Estimates from a network trained on simulations for known or invented materials (not calculations)

With ML-r2SCAN+rVV10 with HSE06 band edges, we obtain for GeTe (110) [Fm-3m]/TiS<sub>3</sub> (001) [P2<sub>1</sub>/m] a ΔE<sub>v</sub> (GeTe relative to TiS<sub>3</sub>) of 0.92 eV.
Calculations on I41/a CaMoO4(101) on P63/mmc MoSe2(0001) with ML-r2SCAN+rVV10 with HSE06 band edges yield a ΔE<sub>v</sub> (CaMoO<sub>4</sub> relative to MoSe<sub>2</sub>) of -1.67 eV.
Calculations on MgTe (10-10) [P6<sub>3</sub>mc]/HfO<sub>2</sub> (111) [Fm-3m] with ML-r2SCAN+rVV10 with HSE06 band edges yield a ΔE<sub>v</sub> (MgTe relative to HfO<sub>2</sub>) of 2.78 eV.
With ML-r2SCAN+rVV10 with HSE06 band edges, we obtain for P-3m1 Mg3Sb2(0001) on I4/mmm Ca4As2O(001) a ΔE<sub>v</sub> (Mg<sub>3</sub>Sb<sub>2</sub> relative to Ca<sub>4</sub>As<sub>2</sub>O) of 0.95 eV.
With ML-r2SCAN+rVV10 with HSE06 band edges, we obtain for KLaO<sub>2</sub> (0001) [R-3m]/Ta<sub>3</sub>N<sub>5</sub> (001) [Cmcm], lattice match 2 a ΔE<sub>v</sub> (KLaO<sub>2</sub> relative to Ta<sub>3</sub>N<sub>5</sub>) of -0.38 eV.
Calculations on Sr<sub>2</sub>TiO<sub>4</sub> (001) [I4/mmm]/Sr<sub>3</sub>GeO (010) [Pnma], lattice match 3 with ML-r2SCAN+rVV10 with HSE06 band edges yield a ΔE<sub>v</sub> (Sr<sub>2</sub>TiO<sub>4</sub> relative to Sr<sub>3</sub>GeO) of -3.54 eV.
Calculations on SnSe<sub>2</sub> (0001) [P-3m1]/AlSb (110) [F-43m] with ML-r2SCAN+rVV10 with HSE06 band edges yield a ΔE<sub>v</sub> (SnSe<sub>2</sub> relative to AlSb) of -0.62 eV.
With ML-r2SCAN+rVV10 with HSE06 band edges, we obtain for SrSe (100) [Fm-3m]/MoSe<sub>2</sub> (0001) [P6<sub>3</sub>/mmc], lattice match 2 a ΔE<sub>v</sub> (SrSe relative to MoSe<sub>2</sub>) of 0.23 eV.